Neural-network predictions for real and hypothetical materials.

ML-r2SCAN meta-GGA run on yttrium gallium nitride YGa4N5 in Pca21, no. 29 (remark: without LO-TO splitting) finished: top optical phonon = 744 cm⁻¹
ML-r2SCAN meta-GGA run on Y-Cu compound Y2Cu in P4/mmm, no. 123 finished: energy of formation = -0.11 eV per atom